These calculated values have been blurred a little, so none is exact

{"formula": "monoclinic HfO2", "case": "one F atom in an interstitial position adjacent to Ba at a site normally held by Hf", "xc": "approximate HSE06", "remark": "Ba_Hf–F_i can rearrange into a lower defect", "position of the 0/-1 level above the VBM [eV]": 1.11}